Estimates from a network trained on simulations for known or invented materials:

compound; method; remark; total dielectric constant (electronic + ionic)
(SiO2)0.74(CaO)0.26 glass; ML-DFT-r2SCAN; a learned potential made the glass; 6.2
Ca32Ge40Te28 glass; ML-DFT-r2SCAN; a learned potential made the glass; 21
(ZnO)0.649(In2O3)0.297(Ga2O3)0.054 glass; ML-DFT-r2SCAN; a learned potential made the glass; 14
amorphous Y77Hf16Bi7 oxide; ML-DFT-r2SCAN; a learned potential made the glass; 20